Ba2Au2Ga (space group Immm) by ML-r2SCAN -> bulk modulus 42.6 GPa